At the ML-r2SCAN meta-GGA level, the (001) surface of BaCu2(BO3)2 (space group I4/mcm) shows a predicted forbidden gap width at the crystal surface of 1.29 eV.
According to ML-r2SCAN meta-GGA, the (010) surface of Sr2N2O7 (space group Cmc21) has a predicted forbidden gap width at the crystal surface of 3.46 eV.
According to ML-r2SCAN meta-GGA, a (11$\bar{1}$)-oriented surface of NbON (niobium oxynitride) (space group P2$_1$/c, no. 14) has a predicted forbidden gap width at the crystal surface of 1.84 eV.
According to ML-r²SCAN+rVV10, the PbBaS$_3$ (102) surface (space group Pnma, no. 62) has a predicted forbidden gap width at the crystal surface of 0.54 eV.
At the ML-r2SCAN meta-GGA level, the Ga$_4$SrTe$_7$ (110) surface (space group C2/c, no. 15) shows a predicted forbidden gap width at the crystal surface of 1.02 eV.
At the ML-r²SCAN+U level, the SrMn$_2$O$_9$P$_2$ (10$\bar{1}$) surface (space group C2, no. 5) shows a predicted forbidden gap width at the crystal surface of 0.94 eV.
At the ML-r2SCAN meta-GGA level, the (100) surface of MgSc2S4 (space group Pnma) shows a predicted forbidden gap width at the crystal surface of 2.01 eV.
According to ML-r2SCAN meta-GGA, the Al$_2$Ca$_2$CO$_7$ (001) surface (space group P2$_1$, no. 4) has a predicted forbidden gap width at the crystal surface of 4.29 eV.
According to ML-r²SCAN+U, the CrNbF$_6$ ($\bar{1}$12) surface (space group P$\bar{1}$, no. 2) has a predicted forbidden gap width at the crystal surface of 0.56 eV.
According to ML-r2SCAN meta-GGA, the Ca$_4$SiN$_4$ (010) surface (space group P2$_1$/c, no. 14) has a predicted forbidden gap width at the crystal surface of 1.25 eV.
According to ML-r²SCAN+U, the (010) surface of CaMnPt2O6 (space group C2/c) has a predicted forbidden gap width at the crystal surface of 0.42 eV.
According to ML-r²SCAN+rVV10, the MgTlTe$_4$ (101) surface (space group P2$_1$2$_1$2$_1$, no. 19) has a predicted forbidden gap width at the crystal surface of 0.69 eV.